CsK3PbO4 (P-1) by ML-r²SCAN shifted to the HSE06 gap -> Abbe number Vd 14.0
Mn3FeBr8 (C2/m, no. 12) by ML-r²SCAN+U+rVV10 shifted to the HSE06 gap -> Abbe number Vd 25.6